Rough figures, taken from calculations and perturbed at random

corundum (Al2O3), complex of a C_O substitution and zinc substituting for aluminum by approximate HSE06 (remark: C_O–Zn_Al(+5) may not be converged; C_O–Zn_Al(+3) has rearranged away from the named sites; the host may rearrange around C_O–Zn_Al(+5)) -> E(+5/+3) − E_VBM 1.48 eV